Compound	Space group	Method	ωp [eV]
VCr5Cu6	Immm	ML-DFT (r2SCAN)	2.67
Zr9Nb7Ga7Fe7	P-4m2, #115	ML-DFT (r2SCAN)	1.87
AlGaNi3Rh3	I4_1/acd, #142	ML-DFT (r2SCAN)	3.67
Y7Sc4W7C19	I-4m2, #119	ML-DFT (r2SCAN)	2.10
Sr2Pd2Sn	Fdd2, #43	ML-DFT (r2SCAN)	1.22
RuZn4Ga4	I4/mmm	ML-DFT (r2SCAN)	5.56
LaTiGe	Amm2, #38	ML-DFT (r2SCAN)	1.69
YSc5Zn4	P4/mmm, #123	ML-DFT (r2SCAN)	3.16
V2Mo13	P-1, #2	ML-DFT (r2SCAN)	6.81
RbNa4Cu3F12	Im-3, #204	ML-DFT (r2SCAN)	0.40
ZrTi2Co13Pt3	Fm-3m, #225	ML-DFT (r2SCAN)	2.97
HoZrCo4	F-43m, #216	ML-DFT (r2SCAN)	3.14